Estimated by a model fitted to DFT

compound; symmetry; case; method; remark; result
α-quartz SiO2; P3221; silicon–nitrogen complex (Si_{O}–N_{O}); ML-predicted HSE; -; Eb (isolated defects minus complex) for EF at the VBM 2.26 eV
HfZrO4; Pc; W on Hf's site next to a vacancy of O, an ordered alloy; ML-predicted HSE; -; Eb (isolated defects minus complex) for W_{Hf} (q = 0) + V_{O} (q = +2) ⇌ (W_{Hf}–V_{O}) (q = +2) 0.44 eV
rutile SnO2; -; diffusion of interstitial vanadium, q = +5; ML-r²SCAN; -; migration barrier 0.64 eV
fluorite CeO2; -; magnesium–fluorine complex (Mg_{Ce}–F_{O}); ML-predicted HSE; -; Eb (isolated defects minus complex) for F_{O} (q = +1) + Mg_{Ce} (q = 0) ⇌ (F_{O}–Mg_{Ce}) (q = +1) 0.48 eV
4H-SiC; P63mc; O on C's site next to Sc on Si's site; ML-HSE; -; Eb (isolated defects minus complex) for neutral defects 3.86 eV
rhombohedral LaAlO3; R-3c; Mg on Al's site next to Ti on Al's site; surrogate HSE; shallow levels aren't counted; transition level ε(2+/+) measured from the VBM 0.11 eV
diamond (C); -; silicon–nitrogen complex (Si_{C}–N_{C}); ML-HSE; -; Eb (isolated defects minus complex) for EF at the CBM 1.3 eV
cubic Sc2O3; Ia-3; As on Sc's site next to Ti on Sc's site; ML-estimated HSE; -; Eb (isolated defects minus complex) for As_{Sc} (q = 0) + Ti_{Sc} (q = +1) ⇌ (As_{Sc}–Ti_{Sc}) (q = +1) 0.34 eV